Surrogate-model predictions

formula; method; remark; W_sep [J/m2]
film of orthorhombic LaRh (001) on tetragonal AgAlS₂ (101); estimated r2SCAN+rVV10; this method failed a lab check: work of separation; 1.84
Pd(001) on TiSi(001) (FeB structure); estimated r2SCAN+rVV10; this method has passed no lab check, and failed one on pairs that react; 4.18
film of cubic AlAs (110) on rhombohedral CuAlO₂ (01-12); estimated r2SCAN+rVV10; -; 0.63
film of hexagonal MgB₂ (10-11) on hexagonal Hf (0001); estimated r2SCAN+rVV10; -; 3.85
film of hexagonal YGa₂ (0001) on rhombohedral RbDyO₂ (10-14); estimated r2SCAN+rVV10; this method failed a lab check: work of separation; 1.5
film of tetragonal InGaAs₂ (100) [zincblende (110)] on tetragonal BaSrTi₂O₆ (110) [perovskite (100)]; estimated r2SCAN+rVV10; -; 0.69
film of trigonal MgCl₂ (0001) on tetragonal SrHBr (001); estimated r2SCAN+rVV10; -; 0.2
film of hexagonal TaB₂ (10-11) on tetragonal PaAs₂ (001); estimated r2SCAN+rVV10; -; 1.61
film of cubic BaO (100) on cubic ZrOS (110); estimated r2SCAN+rVV10; -; 0.98
film of tetragonal RuO₂ (101) on cubic Li₃Sb (111); estimated r2SCAN+rVV10; this method failed a lab check: work of separation; 1.68
film of tetragonal SrMoO₄ (001) on monoclinic Bi₂Ti₄O₁₁ (100); estimated r2SCAN+rVV10; -; 0.27
film of orthorhombic CrB (021) on hexagonal TiB₂ (10-12); estimated r2SCAN+rVV10; -; 5.65